Estimated by a model fitted to DFT

film of hexagonal LiPd(0001) on tetragonal ZnSnAs₂(110)
functional: surrogate r²SCAN+rVV10
remark: this method failed a lab check: work of separation
work of separation per unit area: 1.91 J m⁻²

film of AlB2-type YSi₂(112̄0) on chalcopyrite CuAlTe₂(110)
functional: surrogate r²SCAN+rVV10
remark: this method failed a lab check: work of separation
work of separation per unit area: 0.65 J m⁻²

film of hexagonal TaB₂(0001) on CsCl-type ThTe(110)
functional: surrogate r²SCAN+rVV10
work of separation per unit area: 3.01 J m⁻²

film of pyrite-type PdSb₂(110) on trigonal Tm₂O₂S(0001)
functional: surrogate r²SCAN+rVV10
remark: this method failed a lab check: work of separation
work of separation per unit area: 0.83 J m⁻²

I4/mcm Mo5Si3(101) on I4/mmm NbPd3(112)
functional: surrogate r²SCAN+rVV10
work of separation per unit area: 4.18 J m⁻²

P63/mmc Sm(0001) on Cmcm CaSO4(100)
functional: surrogate r²SCAN+rVV10
remark: this method failed a lab check: work of separation
work of separation per unit area: 1.05 J m⁻²

film of tetragonal Y₂BiO₂(001) on cubic BaMoO₃(100)
functional: surrogate r²SCAN+rVV10
work of separation per unit area: 2.39 J m⁻²

P63/mmc Re(0001) on Fm-3m YB12(110)
functional: surrogate r²SCAN+rVV10
work of separation per unit area: 5.15 J m⁻²

film of fcc Cu(100) on tetragonal NiSi₃P₄(102)
functional: surrogate r²SCAN+rVV10
remark: this method failed a lab check: work of separation
work of separation per unit area: 2.2 J m⁻²

film of hexagonal WS₂(0001) on rhombohedral MgPdF₆(011̄2)
functional: surrogate r²SCAN+rVV10
work of separation per unit area: 0.29 J m⁻²

film of rhombohedral Bi(0001) on orthorhombic ScGe(010)
functional: surrogate r²SCAN+rVV10
work of separation per unit area: 0.84 J m⁻²

film of cubic YP(100) on cubic FeCo(110)
functional: surrogate r²SCAN+rVV10
work of separation per unit area: 2.38 J m⁻²

film of tetragonal Sn(101) on zinc-blende ZnTe(110)
functional: surrogate r²SCAN+rVV10
remark: this method failed a lab check: work of separation
work of separation per unit area: 0.45 J m⁻²

film of cubic Cu₃Au(110) on orthorhombic Sc₂Se₃(001)
functional: surrogate r²SCAN+rVV10
remark: this method failed a lab check: work of separation
work of separation per unit area: 1.36 J m⁻²

P63/mmc Ti(0001) on I4/mmm Gd2BiO2(001)
functional: surrogate r²SCAN+rVV10
work of separation per unit area: 3.15 J m⁻²

film of orthorhombic YSi(010) on hexagonal TaS₂(0001)
functional: surrogate r²SCAN+rVV10
work of separation per unit area: 2.35 J m⁻²

film of α-B₆O(011̄2) on α-CdP₂(010)
functional: surrogate r²SCAN+rVV10
work of separation per unit area: 1.65 J m⁻²

film of C15 PrMg₂(111) on hexagonal AlN(0001)A
functional: surrogate r²SCAN+rVV10
remark: this method failed a lab check: work of separation
work of separation per unit area: 3.24 J m⁻²

film of cubic PbSe(110) on tetragonal CdZnTe₂(112) [zincblende (110)]
functional: surrogate r²SCAN+rVV10
work of separation per unit area: 0.74 J m⁻²

film of hexagonal Sm(0001) on hexagonal Nb₄AlC₃(0001)
functional: surrogate r²SCAN+rVV10
work of separation per unit area: 3.24 J m⁻²

Fd-3m Mg2GeO4(111) on I41/amd BaCu2O2(100)
functional: surrogate r²SCAN+rVV10
work of separation per unit area: 1.97 J m⁻²

film of tetragonal CoPt(001) on rock-salt NaI(110)
functional: surrogate r²SCAN+rVV10
remark: this method failed a lab check: work of separation
work of separation per unit area: 0.91 J m⁻²

film of α-Ga(111) on bcc Na(100)
functional: surrogate r²SCAN+rVV10
work of separation per unit area: 1.17 J m⁻²

film of cubic ScAl₃(100) on cubic TiCoSb(110)
functional: surrogate r²SCAN+rVV10
remark: this method failed a lab check: work of separation
work of separation per unit area: 2.59 J m⁻²